Estimated by a model fitted to DFT

estimated HSE06 run on monoclinic HfO2, nearest-neighbour configuration of Ba on the Hf sublattice and Sr at a site normally held by Hf (remark: shallow levels aren't counted) finished: ε(0/-2) measured down from the conduction band edge = 4.14 eV
ML-HSE06 run on 4H-SiC [P63mc], B on C's site next to Mg on C's site (remark: shallow levels aren't counted) finished: ε(-2/-3) referenced to the valence band edge = 2.77 eV
estimated HSE06 run on monoclinic zirconia [No. 14], vanadium interstitial adjacent to a tungsten atom occupying a zirconium lattice site (remark: shallow levels aren't counted) finished: trap level Et − Ev (4+/5+) = 1.94 eV